# Surrogate-model predictions for possibly hypothetical materials

When InTa4S8 (P6_3/mmc, hexagonal) is calculated with ML-r2SCAN meta-GGA, the width of hyperbolic range is 0.192 eV.

We ran ML-r²SCAN+U on Zn3O5F (P-1, triclinic) and found that its longitudinal sound speed is 5.93 km/s.

When KBaGeSb12Ir5 (R-3m, rhombohedral) is calculated with ML-r2SCAN meta-GGA, the vibrational free energy (298 K) is -43 meV/atom.

When Li2Cd2O5 (Fdd2, orthorhombic) is calculated with ML-r2SCAN meta-GGA, the volume is 11.5 Å³ per atom.

When SrPdZn (Pnma, orthorhombic) is calculated with ML-r2SCAN meta-GGA, the Young's modulus is 60 GPa.

When KGaSnO2 (P-3, trigonal) is calculated with ML-r²SCAN+rVV10, the volume is 19.1 Å³ per atom.

When Ca2Sc2Ti4N5 (Pbam, orthorhombic) is calculated with ML-r2SCAN meta-GGA, the Poisson ratio is 0.232.

When Sc2HfAl5 (I4mm, tetragonal) is calculated with ML-r2SCAN meta-GGA, the elastic constant (C12) is 61 GPa.

When CaVO3Br (Pnma, orthorhombic) is calculated with ML-r²SCAN + SOC, the valence spin splitting is 0.00 meV.

We ran ML-r²SCAN shifted to the HSE06 gap + SOC on KNaTeCl6 (P312, trigonal) and found that its refractive index at long wavelengths is 1.90.

When In3Ga3Te8 (C2/m, monoclinic) is calculated with ML-r²SCAN+rVV10, the elastic constant (C44) is 12.3 GPa.

We ran ML-r2SCAN meta-GGA on Ga2AlIr (Ama2) and found that its formation energy with spin-orbit coupling is -0.44 eV/atom.